Estimated by a model fitted to DFT

[ML-estimated r2SCAN+rVV10] TiAl(110) (P4/mmm)/Cr3C(011) (Pnma) interface: W_sep = 4.41 J m-2
[ML-estimated r2SCAN+rVV10] NiB(010) (Cmcm)/CdSnP2(100) (I-42d) interface (remark: this method failed a lab check: work of separation): W_sep = 1.55 J m-2
[ML-estimated r2SCAN+rVV10] ZrB2(10-11) (P6/mmm)/Mo(111) (Im-3m) interface: W_sep = 3.86 J m-2
[ML-estimated r2SCAN+rVV10] HoRh(110) (Pm-3m)/Pd3Sn(111) (Pm-3m) interface: W_sep = 2.91 J m-2